Neural-network predictions (not simulated directly):

Crystal	Symmetry	Case	Method	Surface energy [J/m²]
Cd2Cu3Sn5O15	P1	(11-1) surface	ML-r²SCAN+rVV10	1.39
Sr8Sb4H2O	I4/mmm	(100) facet	ML-r²SCAN+rVV10	0.74